According to ML-r2SCAN meta-GGA, a neutral selenium vacancy (V_{Se}) in Ti3Se4 (No. 148) (Se-rich limit) has an E_form of 3.8 eV.
According to ML-r²SCAN+rVV10, NiVS3 (No. 40) has an ωp of 1.5 eV.